Machine-learning estimates, not calculations

diamond-cubic Ge in Fd-3m, Ca on Ge's site next to interstitial O; ML-predicted HSE06 hybrid DFT; Eb (positive if bound) for neutral pair from neutral constituents 1.03 eV
zinc-blende boron nitride, interstitial aluminum diffusion, q = -1; ML-predicted HSE06 hybrid DFT; migration barrier 2.67 eV
monoclinic hafnium dioxide, phosphorus on the hafnium site complexed with a vanadium interstitial; ML-predicted HSE06 hybrid DFT; Eb (positive if bound) for (P_{Hf}-vanadiumᵢ)′′ formed from P_{Hf}′ + vanadiumᵢ′ 2.21 eV
zinc-blende gallium(III) arsenide, tin on the gallium site complexed with a fluorine interstitial (Sn_{Ga}–Fᵢ); estimated HSE06 hybrid DFT; Eb (positive if bound) for neutral pair from neutral constituents 1.64 eV
β-silicon nitride in P6₃/m, hexagonal, sulfur on the nitrogen site complexed with zirconium on the silicon site (SN–ZrSi); ML-HSE06 hybrid DFT (remark: shallow levels aren't counted); (-1/-2) thermodynamic transition level above the valence band edge 5.25 eV
MgO in Fm-3m, interstitial H next to interstitial H; surrogate HSE06 hybrid DFT; Eb (positive if bound) for (Hᵢ-Hᵢ)•• formed from Hᵢ• + Hᵢ• -0.08 eV
SnO in P4/nmm, Mn migration by the interstitial mechanism, tetragonal, charge +3; ML-predicted r2SCAN meta-GGA; migration barrier 0.67 eV
C in Fd-3m, Cr migration by the vacancy mechanism, diamond-cubic, on C's site, paired with a vacancy of C, charge +1; ML-predicted r2SCAN meta-GGA; migration barrier 7.99 eV
α-quartz silicon dioxide in P3₂21, trigonal, arsenic on the oxygen site complexed with tin on the silicon site (AsO–SnSi); ML-estimated HSE06 hybrid DFT (remark: shallow levels aren't counted); (+4/+3) thermodynamic transition level above the valence band edge 0.56 eV
monoclinic zirconium oxide in P2₁/c, monoclinic, manganese on the zirconium site complexed with strontium on the zirconium site (MnZr–SrZr); estimated HSE06 hybrid DFT; Eb (positive if bound) for (Mn_{Zr}-Sr_{Zr})′′′ formed from Mn_{Zr}′ + Sr_{Zr}′′ 0.01 eV
zinc-blende ZnS, migration of the N_{S}–V_{S} pair, q = -1; estimated r2SCAN meta-GGA; migration barrier 2.63 eV
3C-silicon carbide, beryllium on the silicon site complexed with bromine on the silicon site (BeSi–BrSi); surrogate HSE06 hybrid DFT; Eb (positive if bound) for neutral pair from neutral constituents 3.52 eV
anatase TiO2 in I41/amd, Be on Ti's site next to Ta on Ti's site; ML-estimated HSE06 hybrid DFT; Eb (positive if bound) for EF = Ev + Eg/2 0.31 eV
CdTe in F-43m, Ca migration by the vacancy mechanism, zinc-blende, on Cd's site, paired with a vacancy of Cd, charge -2; estimated HSE06 hybrid DFT; migration barrier 1.31 eV
bixbyite scandium(III) oxide, interstitial molybdenum diffusion, q = +3; ML-estimated HSE06 hybrid DFT; migration barrier 2.3 eV
molybdenite (molybdenum(IV) sulfide) in P6₃/mmc, hexagonal, scandium on the molybdenum site complexed with a chromium interstitial (Sc_{Mo}–Crᵢ); ML-estimated HSE06 hybrid DFT; Eb (positive if bound) for neutral pair from neutral constituents 3.55 eV
β-gallia, carbon on the gallium site complexed with a sodium interstitial (C_{Ga}–Naᵢ); estimated HSE06 hybrid DFT (remark: shallow levels aren't counted); (+2/0) thermodynamic transition level below the conduction band edge 0.28 eV
zircon-type hafnium orthosilicate, migration of the As_{O}–V_{O} pair, q = +1; estimated HSE06 hybrid DFT; migration barrier 2.69 eV
θ-aluminium oxide in C2/m, monoclinic, arsenic on the aluminum site complexed with a beryllium interstitial (As_{Al}–Beᵢ); ML-HSE06 hybrid DFT; Eb (positive if bound) for EF = Ev + Eg/2 0.53 eV
orthorhombic yttrium trifluoride, interstitial zirconium diffusion, q = +2; ML-HSE06 hybrid DFT; migration barrier 1.62 eV
diamond cubic silicon, copper interstitial complexed with a sodium interstitial (Cuᵢ–Naᵢ); ML-predicted HSE06 hybrid DFT (remark: shallow levels aren't counted); (+2/+1) thermodynamic transition level above the valence band edge 0.63 eV
2H-tungsten disulphide in P6₃/mmc, hexagonal, chlorine on the sulfur site complexed with an iron interstitial (Cl_{S}–Feᵢ); ML-predicted HSE06 hybrid DFT; Eb (positive if bound) for (Cl_{S}-Feᵢ)•• formed from Cl_{S}• + Feᵢ• -0.47 eV
wurtzite GaN in P63mc, S on N's site next to a vacancy of Ga; ML-estimated HSE06 hybrid DFT; Eb (positive if bound) for n-type limit, EF = Ec 2.9 eV
zinc-blende SiGe in F-43m, C on Si's site next to interstitial N, an ordered alloy; ML-HSE06 hybrid DFT (remark: shallow levels aren't counted); (+1/0) thermodynamic transition level below the conduction band edge 0.91 eV